# Estimates from a network trained on simulations for real and hypothetical materials (not calculations)

* CeYH2Br4 in P-6m2, #187: ML-r2SCAN+rVV10 shifted to the HSE06 gap energy at which direct absorption first reaches 10 per micrometre 5.97 eV
* IrSF in P3m1, #156: ML-r2SCAN shifted to the HSE06 gap+SOC energy at which direct absorption first reaches 10 per micrometre 2.82 eV
* Ho2Zr5O13 in P-1, #2: ML-r2SCAN+rVV10 shifted to the HSE06 gap energy at which direct absorption first reaches 10 per micrometre 6.10 eV
* Cs9Tm2Ge4Te4Se9 in C222_1, #20: ML-r2SCAN shifted to the HSE06 gap energy at which direct absorption first reaches 10 per micrometre 1.80 eV
* Ba2MgGa2O6 in I4/mmm, #139: ML-r2SCAN shifted to the HSE06 gap energy at which direct absorption first reaches 10 per micrometre 4.82 eV
* Ca2NiMoO6 in C2/m, #12: ML-r2SCAN+U shifted to the HSE06 gap energy at which direct absorption first reaches 10 per micrometre 3.69 eV
* Sr8P4OF2 in I4/mmm, #139: ML-r2SCAN+rVV10 shifted to the HSE06 gap energy at which direct absorption first reaches 10 per micrometre 2.79 eV
* RbGeBr3 in Pna2_1, #33: ML-r2SCAN+rVV10 shifted to the HSE06 gap energy at which direct absorption first reaches 10 per micrometre 3.19 eV
* (NH4)2PdF6 in P2_1/c, #14: ML-r2SCAN+rVV10 shifted to the HSE06 gap energy at which direct absorption first reaches 10 per micrometre 4.43 eV
* CsPrIn2Pd2Cl10 in C2/c, #15: ML-r2SCAN+rVV10 shifted to the HSE06 gap energy at which direct absorption first reaches 10 per micrometre 3.07 eV
* CsTl5ZnFeO5 in Cm, #8: ML-r2SCAN+U shifted to the HSE06 gap energy at which direct absorption first reaches 10 per micrometre 2.43 eV
* SrBi3Te4Cl3 in I4mm, #107: ML-r2SCAN+rVV10 shifted to the HSE06 gap energy at which direct absorption first reaches 10 per micrometre 1.83 eV
* Ba6Te2AtI3O8 in P1, #1: ML-r2SCAN shifted to the HSE06 gap energy at which direct absorption first reaches 10 per micrometre 4.25 eV
* RbMnSb in P4/nmm, #129: ML-r2SCAN+rVV10 shifted to the HSE06 gap energy at which direct absorption first reaches 10 per micrometre 2.23 eV
* SrMoF6 in R-3m, #166: ML-r2SCAN shifted to the HSE06 gap energy at which direct absorption first reaches 10 per micrometre 6.09 eV
* C32H26Mn2N4O10 in P-1, #2: ML-r2SCAN+rVV10 shifted to the HSE06 gap energy at which direct absorption first reaches 10 per micrometre 3.79 eV
* K3AgO2 in Ibam, #72: ML-r2SCAN shifted to the HSE06 gap energy at which direct absorption first reaches 10 per micrometre 3.97 eV
* IrOF in P3m1, #156: ML-r2SCAN shifted to the HSE06 gap+SOC energy at which direct absorption first reaches 10 per micrometre 3.16 eV
* MnAlSbO5 in Pbam, #55: ML-r2SCAN+U+rVV10 shifted to the HSE06 gap energy at which direct absorption first reaches 10 per micrometre 5.28 eV
* CsNaZn2Sb2 in C2, #5: ML-r2SCAN+rVV10 shifted to the HSE06 gap energy at which direct absorption first reaches 10 per micrometre 1.90 eV
* AuAlGeSe4 in I-4, #82: ML-r2SCAN shifted to the HSE06 gap energy at which direct absorption first reaches 10 per micrometre 2.43 eV
* CaMgAsI in R-3m, #166: ML-r2SCAN+rVV10 shifted to the HSE06 gap energy at which direct absorption first reaches 10 per micrometre 3.67 eV
* H12C11Se3S in P-1: ML-r2SCAN+rVV10 shifted to the HSE06 gap energy at which direct absorption first reaches 10 per micrometre 2.71 eV
* RbP4N7 in Pnma: ML-r2SCAN shifted to the HSE06 gap energy at which direct absorption first reaches 10 per micrometre 6.23 eV